Estimated by a model fitted to DFT

ML-r2SCAN+rVV10 gives P3121 BaZnO2(10-10) on I41/amd ZrSiO4(100) an ideal work of separation of 1.4 J/m2. ML-r2SCAN+rVV10 gives Ti3AlC(100)/FeAl3Si2(001) an ideal work of separation of 3.6 J/m2. ML-r2SCAN+rVV10 predicts that CoGe2(201)/Cs(110) has an ideal work of separation of 0.9 J/m2. ML-r2SCAN+rVV10 gives P63/mmc Ru(10-10) on Pna21 MgSiN2(010) (remark: this method failed a lab check: work of separation) an ideal work of separation of 2.4 J/m2.